Approximate values from a learned model for known or invented materials (not first-principles results).

amorphous 32.2Y$_{2}$O$_{3}$-63SiO$_{2}$-4.8La$_{2}$O$_{3}$ (mol%) / an ML model of a learned potential / density: 4.10 g/cm³
amorphous 40.5Al$_{2}$O$_{3}$-31.9Sc$_{2}$O$_{3}$-27.6SiO$_{2}$ (mol%) / an ML model of a learned potential / density: 3.15 g/cm³
amorphous Ge16Si22Te62 / an ML model of a learned potential / density: 4.58 g/cm³
amorphous Si55La31Al14 oxide / an ML model of a learned potential / density: 3.71 g/cm³
amorphous 52SiO$_{2}$-32.4MgO-15.6La$_{2}$O$_{3}$ (mol%) / an ML model of a learned potential / density: 3.86 g/cm³
amorphous Si55Ta40Ti5 oxynitride with 35% N / an ML model of a learned potential / density: 4.85 g/cm³
amorphous Sn$_{31}$S$_{69}$ / an ML model of a learned potential / density: 3.46 g/cm³
amorphous 54Al$_{2}$O$_{3}$-34Sc$_{2}$O$_{3}$-12In$_{2}$O$_{3}$ (mol%) / an ML model of a learned potential / density: 3.56 g/cm³
amorphous Si74Mg26 oxynitride with 14% N / an ML model of a learned potential / density: 2.52 g/cm³
amorphous Si64Y21Sr15 oxynitride with 35% N / an ML model of a learned potential / density: 3.56 g/cm³
amorphous Ge$_{9}$Se$_{13}$S$_{78}$ / an ML model of a learned potential / density: 2.37 g/cm³
amorphous 74.9SiO$_{2}$-17Al$_{2}$O$_{3}$-8.2SrO (mol%) / an ML model of a learned potential / density: 2.49 g/cm³
amorphous Ge$_{15}$Si$_{15}$Se$_{70}$ / an ML model of a learned potential / density: 3.46 g/cm³
amorphous As72Ti28 oxide / an ML model of a learned potential / density: 3.71 g/cm³
amorphous Ta45Al32Ti16As7 oxide / an ML model of a learned potential / density: 5.24 g/cm³
amorphous Al73As27 oxynitride with 27% N / an ML model of a learned potential / density: 3.41 g/cm³
amorphous Sb6As5S89 / an ML model of a learned potential / density: 2.38 g/cm³
amorphous Ba$_{0.48}$Si$_{0.44}$Ta$_{0.08}$O$_{1.077}$N$_{0.322}$ / an ML model of a learned potential / density: 4.48 g/cm³
amorphous As16Te66Se18 / an ML model of a learned potential / density: 5.40 g/cm³
amorphous 48SiO$_{2}$-40TiO$_{2}$-12MgO (mol%) / an ML model of a learned potential / density: 2.95 g/cm³
amorphous Al57Si43 oxynitride with 35% N / an ML model of a learned potential / density: 2.84 g/cm³
amorphous Si$_{0.52}$Ta$_{0.19}$Al$_{0.17}$La$_{0.12}$O$_{1.394}$N$_{0.371}$ / an ML model of a learned potential / density: 4.23 g/cm³
amorphous 44.9La$_{2}$O$_{3}$-30.4SrO-24.6SiO$_{2}$ (mol%) / an ML model of a learned potential / density: 5.28 g/cm³
amorphous 90SiO$_{2}$-10MgO (mol%) / an ML model of a learned potential / density: 2.23 g/cm³